Formula	Space group	Theory	Result
Ca5ScAg6	Cmmm	ML-r²SCAN	predicted VBM–CBM gap 0.00 eV
Li2BeGeO4	Pc, monoclinic	ML-r2SCAN+rVV10, averaged at 300 K	average hole effective mass 3.5 m0